Machine-learning estimates, not calculations

## 4H-silicon carbide (space group No. 186), pair made of a missing carbon atom and lithium in an interstitial position (V_C–Li_i)
ML-estimated HSE06 results
binding energy Eb for p-type limit, EF = Ev (isolated defects minus complex): -0.09 eV

## alpha-aluminum oxide, pair made of a scandium-for-aluminum substitution and copper in an interstitial position (Sc_Al–Cu_i)
ML-HSE06 results
remark: shallow levels aren't counted
transition level ε(+2/+3) measured from the VBM: 0.82 eV

## HfO2 (hafnia) (space group No. 29), pair made of fluorine in an interstitial position and hydrogen in an interstitial position (F_i–H_i)
estimated HSE06 results
binding energy Eb for F_i^{-1} + H_i^{+1} ⇌ (F_i-H_i)^{0} (isolated defects minus complex): 0.56 eV

## hexagonal boron nitride, pair made of a manganese-for-boron substitution and antisite nitrogen on the boron sublattice (Mn_B–N_B)
estimated HSE06 results
remark: shallow levels aren't counted
transition level ε(-2/-1) measured down from the CBM: 0.63 eV

## C (space group Fd-3m), N on C's site next to interstitial Co
surrogate HSE06 results
remark: shallow levels aren't counted
transition level ε(+1/+2) measured from the VBM: 1.04 eV